Estimates from a network trained on simulations for known or invented materials (not first-principles results):

[ML-r²SCAN] PtV2O7 (platinum vanadium oxide) (P21/c) (remark: without LO-TO splitting): top zone-centre optical mode = 986 cm-1
[ML-r²SCAN] Be8Fe16CoSi4Ni3 (I4/mcm) (remark: without LO-TO splitting): top zone-centre optical mode = 557 cm-1